{"compound": "TaTmB3", "space_group": "Cmcm, No. 63", "system": "(010) slab", "method": "ML-r²SCAN", "electron work function [eV]": 3.5}
{"compound": "Pt5CrSb", "space_group": "P4/mmm, No. 123", "system": "(112) slab", "method": "ML-r²SCAN", "electron work function [eV]": 5.1}
{"compound": "ZrSi6Ga", "space_group": "Fm-3m, No. 225", "system": "(110) slab", "method": "ML-r²SCAN", "electron work function [eV]": 4.4}
{"compound": "Cr2ZrHfSiGe", "space_group": "P4/mbm, No. 127", "system": "(301) slab", "method": "ML-r²SCAN", "electron work function [eV]": 3.9}